Surrogate-model predictions

[estimated r2SCAN+rVV10] I41md NbP(001) on R-3m B6O(01-12) (remark: this method failed a lab check: work of separation): work of separation = 4.19 J/m²
[estimated r2SCAN+rVV10] Ni(001) on MoN(10−11) (δ-MoN structure) (remark: this method has passed no lab check, and failed one on pairs that react): work of separation = 3.77 J/m²
[estimated r2SCAN+rVV10] trigonal IrGe₄(0001)/monoclinic Nb₆C₅(111̄): work of separation = 3.45 J/m²
[estimated r2SCAN+rVV10] Bi(0001) on top of CaWO₄(112) (remark: this method failed a lab check: a work of adhesion's change between two substrates): work of separation = 0.36 J/m²
[estimated r2SCAN+rVV10] fcc Cu(111)/orthorhombic Cd₂GeAs₄(100) (remark: this method failed a lab check: work of separation): work of separation = 1.67 J/m²
[estimated r2SCAN+rVV10] Pm-3m FeRh(110) on Ibam SiSe2(110) (remark: this method failed a lab check: work of separation): work of separation = 0.61 J/m²
[estimated r2SCAN+rVV10] tetragonal SrGa₄(101)/orthorhombic NiSi(111): work of separation = 2.39 J/m²
[estimated r2SCAN+rVV10] cubic LaPb₃(111)/fcc Co(111): work of separation = 2.51 J/m²
[estimated r2SCAN+rVV10] fcc Pt(111)/kagome CoSn(202̄1): work of separation = 3.69 J/m²
[estimated r2SCAN+rVV10] cubic YH₂(110)/hexagonal ScB₂(112̄0): work of separation = 2.91 J/m²
[estimated r2SCAN+rVV10] Pm-3m Pd3Sn(111) on Fm-3m Rh2P(110): work of separation = 2.71 J/m²
[estimated r2SCAN+rVV10] rhombohedral Ni₃Se₂(101̄1)/cubic ZnAl₂O₄(110) (remark: this method failed a lab check: work of separation): work of separation = 0.9 J/m²
[estimated r2SCAN+rVV10] P42/mnm MoO2(101) on I4/mmm TiGa3(001): work of separation = 2.71 J/m²
[estimated r2SCAN+rVV10] L12 HfIr₃(100)/rock-salt TbTe(100): work of separation = 3.04 J/m²
[estimated r2SCAN+rVV10] α-SnWO₄(010)/palmierite-type Sr₃V₂O₈(0001): work of separation = 0.63 J/m²
[estimated r2SCAN+rVV10] Tl(0001) on top of B-terminated ScB₂(0001) (remark: this method has passed no lab check, and failed one on pairs that react): work of separation = 1.96 J/m²